Predictions of a model fitted to DFT for possibly hypothetical materials.

Task: estimate the ML-r2SCAN result for a-SiO2/(Lu,Ti)O_x/a-HfO2 (Lu:Ti = 75:25 in the interlayer) (remark: a learned potential made the glass; this method failed a lab check; the HfO2 is largely crystalline).
Answer: threshold voltage shift ΔV_th -0.150 V

Q: What does ML-r2SCAN with HSE06's shift give for a-Ta0.71Ti0.26Sc0.03O2.34 (remark: a learned potential made the glass; this method failed a lab check)?
A: The estimated optical band gap E_g from the Tauc plot is 4.38 eV.

Q: What does ML-r2SCAN+rVV10 with HSE06 band edges give for P63/mmc AlTi4N3(0001) on F-43m GaP(100), fit 2 (remark: this method failed a lab check)?
A: The Schottky barrier to the conduction band is 1.35 eV.

Q: What does ML-r2SCAN+rVV10 give for Fe3OTe3(12-31) surface in P63/m, No. 176?
A: The workfunction is 4.92 eV.

Q: What does ML-r2SCAN+rVV10 give for a-Zn0.65Ge0.21Al0.12Sn0.02O1.29 (remark: a learned potential made the glass)?
A: The mass per unit volume is 4.99 g/cm3.

Task: estimate the ML-r2SCAN+rVV10 result for P63/mmc Zr2InN(0001) on P63/mmc Ru(0001) (remark: this method failed a lab check).
Answer: interfacial work of separation 5.36 J/m^2

Task: estimate the ML-HSE06 + spin-orbit coupling result for GaAsSb (Sb content 62.5%)/AlAsSb (Sb content 18.75%), strained to In0.25Ga0.75As (110) (remark: this method failed a lab check).
Answer: barrier height for holes going from the first layer to the second layer 0.99 eV

Task: estimate the ML-r2SCAN result for amorphous Al43Si39Y18 oxide (remark: a learned potential made the glass).
Answer: estimated band gap E_g including band-tail states 4.53 eV